In place of calculations or measurements, all entries below give a machine-learned model's estimate of what the named method would yield. Some random noise has been added.

For rock salt-type MgO(110) covered first with S at 7.4 atoms per nm² and then with Pd(001) (remark: this method failed a lab check: a work of adhesion's change between two substrates), the interfacial work of separation (both surfaces relaxed, impurity retained by the one that binds it more strongly) expected from ML-r2SCAN+rVV10 is about 0.8 J/m2.
For substitutional Sn on the Ge site at the interface that Ge(111) forms with Sn (remark: an idealized interface), the bulk-to-interface segregation energy expected from ML-r2SCAN is about -0.1 eV.
Method: ML-HSE06; property: binding energy (energy released when two neutral defects form a neutral pair); structure: Hf substituting for Si and W on the Si sublattice on neighbouring sites in silicon; value: about 2.4 eV.
The entry for one Ni atom in an interstitial position sitting between the Pb (fcc) film and the SiGe(001) surface (remark: an idealized interface) records the ML-r2SCAN interface segregation energy (lowest-energy interface site minus semiconductor bulk site) as -0.98 eV.
For a system consisting of the O interstitial and interstitial Ta in adjacent positions in the silicon lattice, the ML-HSE06 pairing energy (isolated neutral defects minus neutral pair, positive if bound) is 0.1 eV.
Property: pair stabilization energy (energy saved by combining two neutral defects into a neutral complex); system: the Co interstitial directly beside Ge on the In sublattice in InGaAs2; ML-HSE06 value: 0.38 eV.
For a system consisting of a pair of adjacent defects in SiGe, ordered as zinc blende (the real alloy is random) comprising substitutional Au on the Si site and a single Sr atom replacing Si, the ML-HSE06 neutral complex binding energy is 1.5 eV.
Turning to In(101) in contact with C-ended ζ-Fe2N-type W2C(110) across an interface containing 11.3 atoms/nm² of O (remark: not checked against measurements), the ML-r2SCAN work of separation after relaxation amounts to 1.04 J/m2.
For the relaxed separation energy per unit area for the Rh(111)/Si3N4(0001) (α-silicon nitride structure) interface after the addition of an amount of B equivalent to 0.11 ML (remark: not checked against measurements), the ML-r2SCAN value is 2.2 J/m2.
Checked the ML-HSE06 neutral-pair binding energy for the first-neighbour pair formed by a single Ag atom replacing Ti and Hf substituting for Ti in anatase TiO2 and got -0.2 eV.
ML-r2SCAN+rVV10 puts the impurity-modified work of separation for the Pd(001)/polar orthorhombic hafnia-type ZrO2(110) boundary decorated with a sheet density of 1.1e15 F atoms per cm² (remark: this method failed a lab check: a work of adhesion's change between two substrates) at 1.91 J/m2.
If you need the defect-pair binding energy (all species neutral, positive for attraction) for the nearest-neighbour configuration of Pd substituting for Si and Sc substituting for Ge in SiGe (F-43m), ML-HSE06 gives 1.96 eV.
The predicted attachment energy (one extra neutral interstitial joining a neutral cluster, positive if bound) for one vanadium atom in an interstitial position trapped by a monovacancy with three S substituted in its first shell in Si, using ML-HSE06, is about 1.6 eV.
